Rb3Lu2HF8 [No. 156] was studied in ML-r2SCAN shifted to the HSE06 gap, where its direct-transition absorption onset at α = 1 × 10⁴ cm⁻¹ equals 7.2 eV.
NdBr2 [No. 62] was studied in ML-r2SCAN+rVV10 shifted to the HSE06 gap, where its direct-transition absorption onset at α = 1 × 10⁴ cm⁻¹ equals 1.4 eV.
CaCdO2 [No. 55] was studied in ML-r2SCAN shifted to the HSE06 gap, where its direct-transition absorption onset at α = 1 × 10⁴ cm⁻¹ equals 3.4 eV.
Within ML-r2SCAN shifted to the HSE06 gap, Sc6AgGe2S14 [No. 1] is found to have a direct-transition absorption onset at α = 1 × 10⁴ cm⁻¹ of 0.9 eV.
Rb3KAs2O5 [No. 1] was studied in ML-r2SCAN shifted to the HSE06 gap, where its direct-transition absorption onset at α = 1 × 10⁴ cm⁻¹ equals 4.4 eV.
C6H10Cl6N4Sn [No. 14] was studied in ML-r2SCAN+rVV10 shifted to the HSE06 gap, where its direct-transition absorption onset at α = 1 × 10⁴ cm⁻¹ equals 4.4 eV.
Within ML-r2SCAN+rVV10 shifted to the HSE06 gap, Ba2YLaTe5 [No. 36] is found to have a direct-transition absorption onset at α = 1 × 10⁴ cm⁻¹ of 2.1 eV.
Within ML-r2SCAN shifted to the HSE06 gap, Y2(CN2)NI [No. 65] is found to have a direct-transition absorption onset at α = 1 × 10⁴ cm⁻¹ of 3.6 eV.
RbAuSnSe3 [C2/m] was studied in ML-r2SCAN+rVV10 shifted to the HSE06 gap, where its direct-transition absorption onset at α = 1 × 10⁴ cm⁻¹ equals 2.0 eV.
CoSeCl [No. 59] was studied in ML-r2SCAN+rVV10 shifted to the HSE06 gap, where its direct-transition absorption onset at α = 1 × 10⁴ cm⁻¹ equals 1.0 eV.
AgPH2S2 [No. 12] was studied in ML-r2SCAN+rVV10 shifted to the HSE06 gap, where its direct-transition absorption onset at α = 1 × 10⁴ cm⁻¹ equals 3.5 eV.
HfBi2SeO8 [No. 65] was studied in ML-r2SCAN shifted to the HSE06 gap, where its direct-transition absorption onset at α = 1 × 10⁴ cm⁻¹ equals 2.9 eV.
Within ML-r2SCAN+U shifted to the HSE06 gap, Ir2Cr3Sb(PO4)6 [No. 1] is found to have a direct-transition absorption onset at α = 1 × 10⁴ cm⁻¹ of 2.1 eV.
Within ML-r2SCAN shifted to the HSE06 gap + SOC, BaLaSe2F [No. 129] is found to have a direct-transition absorption onset at α = 1 × 10⁴ cm⁻¹ of 2.0 eV.
Within ML-r2SCAN+U shifted to the HSE06 gap, PbSc2(SO3)4 [C2] is found to have a direct-transition absorption onset at α = 1 × 10⁴ cm⁻¹ of 5.3 eV.
Rb2Li2TiTe4 [No. 21] was studied in ML-r2SCAN+rVV10 shifted to the HSE06 gap, where its direct-transition absorption onset at α = 1 × 10⁴ cm⁻¹ equals 2.2 eV.
Within ML-r2SCAN+rVV10 shifted to the HSE06 gap, SrSnO2 [Pca21] is found to have a direct-transition absorption onset at α = 1 × 10⁴ cm⁻¹ of 2.8 eV.
Within ML-r2SCAN shifted to the HSE06 gap, MnGe2F11 [No. 46] is found to have a direct-transition absorption onset at α = 1 × 10⁴ cm⁻¹ of 3.3 eV.
Within ML-r2SCAN shifted to the HSE06 gap, Sr2RhO3F [No. 129] is found to have a direct-transition absorption onset at α = 1 × 10⁴ cm⁻¹ of 2.6 eV.
Rb2CuH3 [No. 15] was studied in ML-r2SCAN shifted to the HSE06 gap, where its direct-transition absorption onset at α = 1 × 10⁴ cm⁻¹ equals 3.0 eV.
Within ML-r2SCAN+U shifted to the HSE06 gap, GeGa2SeO8 [No. 82] is found to have a direct-transition absorption onset at α = 1 × 10⁴ cm⁻¹ of 3.8 eV.
Within ML-r2SCAN shifted to the HSE06 gap, AgAuF4 [I4/mcm] is found to have a direct-transition absorption onset at α = 1 × 10⁴ cm⁻¹ of 2.8 eV.
AgCr(SeO3)2 [No. 33] was studied in ML-r2SCAN+U shifted to the HSE06 gap, where its direct-transition absorption onset at α = 1 × 10⁴ cm⁻¹ equals 4.2 eV.
Within ML-r2SCAN+rVV10 shifted to the HSE06 gap, Sr3UTe6 [No. 167] is found to have a direct-transition absorption onset at α = 1 × 10⁴ cm⁻¹ of 1.3 eV.